Estimates for ideal, clean interfaces

ZrTe5(010) grown on Ge2As2Te5(0001) was studied in ML-r2SCAN+rVV10 (remark: this method failed a lab check: work of separation), where its work of separation equals 0.24 J/m².
Within ML-r2SCAN+rVV10, Al(111) grown on LaH2(111) is found to have a work of separation of 1.53 J/m².
Within ML-r2SCAN+rVV10, Er(0001) grown on KCl(110) (remark: this method failed a lab check: work of separation) is found to have a work of separation of 0.47 J/m².
PtSi(101) grown on BaCu2Se2(101) was studied in ML-r2SCAN+rVV10 (remark: this method failed a lab check: work of separation), where its work of separation equals 1.5 J/m².
NbO(100) grown on Hf3Al3C5(0001) was studied in ML-r2SCAN+rVV10, where its work of separation equals 2.84 J/m².
Within ML-r2SCAN+rVV10, Pm-3m YZn(100) on P42/mmc PtS(101) (remark: this method failed a lab check: work of separation) is found to have a work of separation of 3.62 J/m².
Pm-3m PaIr3(100) on I-42d CdSnP2(100) was studied in ML-r2SCAN+rVV10 (remark: this method failed a lab check: work of separation), where its work of separation equals 3.44 J/m².
Nb3S4(11-20) grown on SiTe2(0001) was studied in ML-r2SCAN+rVV10, where its work of separation equals 0.57 J/m².
P63/mmc C(0001) on P63/mmc Zr3Al3C5(0001) was studied in ML-r2SCAN+rVV10, where its work of separation equals 0.97 J/m².
OsAs2(010) grown on AgAlSe2(103) was studied in ML-r2SCAN+rVV10, where its work of separation equals 1.03 J/m².
Within ML-r2SCAN+rVV10, Pm-3m RuAl(110) on P-4m2 InGaAs2(100) [zincblende (110)] (remark: this method failed a lab check: work of separation) is found to have a work of separation of 2.33 J/m².
Nb5N6(10-10) grown on ZnAl2S4(100) was studied in ML-r2SCAN+rVV10 (remark: this method failed a lab check: work of separation), where its work of separation equals 1.86 J/m².